Predictions of a model fitted to DFT for possibly hypothetical materials (not calculations)

SrBi2NiSe5 (C2/m), at 300 K by ML-r2SCAN+rVV10 => c-axis lattice thermal conductivity 0.62 W m-1 K-1
Ca2GeTe2 (P21/c) by ML-r2SCAN+rVV10 => energy difference between the first and second conduction bands 0.04 eV
orthorhombic B₂Co₂HfN (Immm, orthorhombic) by ML-DFT-r2SCAN => transverse wave speed cT 3.83 km s⁻¹
rhombohedral S₄U₉Y₁₄ (R3m, rhombohedral) by ML-DFT-r2SCAN => absorptance averaged over the solar spectrum in the opaque limit 43.3 %